These calculated values have been blurred a little, so none is exact

Calculations on C on O's site next to Y on Hf's site in HfO2 (Pca21) with approximate hybrid DFT (HSE06) yield a binding energy (positive if they attract) (C_O(+2) + Y_Hf(-1) → C_O–Y_Hf(+1)) of 0.36 eV.
With approximate hybrid DFT (HSE06), we obtain for substitutional N on the O site neighboring substitutional Y on the Al site (NO–YAl) in α-Al$_{2}$O$_{3}$ (No. 167) a binding energy (positive if they attract) (N_O(0) + Y_Al(0) → N_O–Y_Al(0)) of -0.36 eV.
Calculations on substitutional Sc on the Si site neighboring a vacant Si site (ScSi–VSi) in 4H-CSi with approximate hybrid DFT (HSE06) (remark: Sc_Si–v_Si(-4) may not be converged; Sc_Si–v_Si can rearrange into a lower defect; v_Si can rearrange into a lower defect) yield a binding energy (positive if they attract) (Sc_Si(-1) + v_Si(-3) → Sc_Si–v_Si(-4)) of -0.92 eV.
With approximate hybrid DFT (HSE06), we obtain for substitutional Ca on the Ga site neighboring a vacant Ga site (CaGa–VGa) in GaN (remark: the host may rearrange around Ca_Ga–v_Ga(0); the host may rearrange around Ca_Ga–v_Ga(-1); Ca_Ga–v_Ga can rearrange into a lower defect) a transition level above valence band (0/-1) of 1.09 eV.
With approximate hybrid DFT (HSE06), we obtain for C on O's site next to interstitial Li in β-Ga2O3 (C2/m) a binding energy (positive if they attract) (between neutral defects) of 0.76 eV.